Neural-network predictions for materials that may not exist (not first-principles results):

ML-r2SCAN+rVV10 and r2SCAN run on Na2S3 (Cmc21) finished: largest shear component of the piezoelectric strain tensor = 12.3 pC/N
ML-r2SCAN run on Sc2Cu2GaSb (I-42d) finished: largest shear component of the piezoelectric strain tensor = 4.2 pC/N